Machine-learning estimates, not calculations

Task: estimate the surrogate HSE06 result for a C atom occupying a Ga lattice site neighboring the Ga self-interstitial in β-gallium oxide in C2/m (remark: shallow levels aren't counted).
Answer: ε(4+/2+) − E_v 2.53 eV

Task: estimate the ML-HSE06 result for a Ta atom occupying a Sn lattice site neighboring a W atom occupying a Sn lattice site in rutile tin dioxide (remark: shallow levels aren't counted).
Answer: ε(2+/+) − E_v 2.32 eV

Task: estimate the ML-predicted HSE06 result for Fe in an interstitial position neighboring Ni in an interstitial position in hafnon (hafnium silicate) (remark: shallow levels aren't counted).
Answer: ε(5+/4+) − E_v 0.92 eV

Task: estimate the ML-HSE06 result for Be at a substitutional site neighboring vanadium in an interstitial position in cubic diamond (carbon) (remark: shallow levels aren't counted).
Answer: acceptor ionization energy (0/-) 3.32 eV

Q: What does ML-predicted HSE06 give for an As atom occupying a Ga lattice site neighboring H in an interstitial position in gallium phosphide (remark: shallow levels aren't counted)?
A: The acceptor ionization energy (0/-) is 1.72 eV.

Task: estimate the estimated HSE06 result for a Re atom occupying a La lattice site neighboring a Se atom occupying an O lattice site in hexagonal lanthanum oxide (remark: shallow levels aren't counted).
Answer: ε(6+/4+) − E_v 1.1 eV

Task: estimate the ML-HSE06 result for Be on Al's site next to Zr on Al's site in α-Al2O3 in R-3c (remark: shallow levels aren't counted).
Answer: ε(2+/+) − E_v 0.49 eV

Q: What does estimated HSE06 give for a Li atom occupying a Zr lattice site neighboring the O self-interstitial in monoclinic zirconia in P21/c (remark: shallow levels aren't counted)?
A: The acceptor ionization energy (0/-) is 1.35 eV.

Task: estimate the estimated HSE06 result for a gallium divacancy in gallium nitride (remark: shallow levels aren't counted).
Answer: ε(2-/3-) − E_v 2.5 eV

Q: What does ML-estimated HSE06 give for a W atom occupying a Hf lattice site neighboring the O self-interstitial in polar orthorhombic hafnium oxide in Pca21 (remark: shallow levels aren't counted)?
A: The ε(3-/5-) − E_v is 5.3 eV.

Q: What does surrogate HSE06 give for a P atom occupying a Si lattice site neighboring C in an interstitial position in zinc-blende Si0.5Ge0.5 in F-43m (ordered arrangement of the alloy atoms) (remark: shallow levels aren't counted)?
A: The ε(+/0) − E_v is 0.47 eV.

Q: What does ML-estimated HSE06 give for an Al atom occupying a Ca lattice site neighboring Cl in an interstitial position in alpha-calcium fluoride (remark: shallow levels aren't counted)?
A: The ε(3+/2+) − E_v is 0.43 eV.

Task: estimate the estimated HSE06 result for a K atom occupying a Mo lattice site neighboring a Se atom occupying a S lattice site in 2H-molybdenum disulfide in P63/mmc (remark: shallow levels aren't counted).
Answer: ε(2-/3-) − E_v 1.14 eV

Task: estimate the ML-predicted HSE06 result for a Sr atom occupying a Ce lattice site neighboring Cu in an interstitial position in cubic ceria (remark: shallow levels aren't counted).
Answer: ε(2+/+) − E_v 0.47 eV

Task: estimate the ML-predicted HSE06 result for an Al atom occupying a Ga lattice site neighboring a Br atom occupying an As lattice site in gallium arsenide (remark: shallow levels aren't counted).
Answer: ε(2+/0) − E_v 0.98 eV

Q: What does ML-estimated HSE06 give for an In atom occupying a Zn lattice site neighboring Cr in an interstitial position in zinc selenide (remark: shallow levels aren't counted)?
A: The ε(3+/2+) − E_v is 0.08 eV.

Task: estimate the ML-estimated HSE06 result for a Ge atom occupying an In lattice site neighboring a S atom occupying an O lattice site in bixbyite indium oxide in Ia-3 (remark: shallow levels aren't counted).
Answer: ε(3+/+) − E_v 1.32 eV

Task: estimate the estimated HSE06 result for Cu in an interstitial position neighboring Na in an interstitial position in quartz (silica) in P3221 (remark: shallow levels aren't counted).
Answer: ε(3+/2+) − E_v 0.91 eV

Q: What does ML-HSE06 give for Ag on Si's site next to Bi on C's site in 4H-SiC in P63mc (remark: shallow levels aren't counted)?
A: The ε(+/0) − E_v is 0.59 eV.

Q: What does surrogate HSE06 give for Cu on La's site next to N on O's site in rhombohedral LaAlO3 in R-3c (remark: shallow levels aren't counted)?
A: The ε(2-/3-) − E_v is 2.42 eV.

Task: estimate the surrogate HSE06 result for a P atom occupying a Mg lattice site neighboring H in an interstitial position in magnesium oxide (remark: shallow levels aren't counted).
Answer: acceptor ionization energy (0/-) 5.56 eV

Q: What does ML-predicted HSE06 give for a vacant P site neighboring Li in an interstitial position in indium phosphide (remark: shallow levels aren't counted)?
A: The ε(2+/0) − E_v is 0.79 eV.

Q: What does ML-predicted HSE06 give for a C atom occupying an O lattice site neighboring an I atom occupying an O lattice site in anatase titanium dioxide in I41/amd (remark: shallow levels aren't counted)?
A: The ε(7+/5+) − E_v is 2.34 eV.

Q: What does surrogate HSE06 give for a Hf atom occupying a Ga lattice site neighboring a S atom occupying an As lattice site in CuAu-I ordered In0.5Ga0.5As (ordered arrangement of the alloy atoms) (remark: shallow levels aren't counted)?
A: The ε(2+/0) − E_v is 0.49 eV.